Values estimated by a neural network for real and hypothetical materials (not simulated directly)

ML-r2SCAN+rVV10 with HSE06 band edges gives a cubic NaCl(100)/chalcopyrite AgInTe2(110) junction a VBO (NaCl relative to AgInTe2) of -2.86 eV. ML-r2SCAN+D4 predicts that GaSiTe3 in P-31m has a κ_L (avg., isotopically pure, 300 K, r2SCAN-BTE) of 1.27 W/m-K.